Machine-learning estimates, not calculations

At the ML-predicted HSE06 level, a silicon–copper defect pair (Si<sub>C</sub>–Cu<sub>i</sub>) in cubic diamond (carbon) shows a binding energy (positive if they attract) (Si_C(0) + Cu_i(0) → Si_C–Cu_i(0)) of 0.18 eV.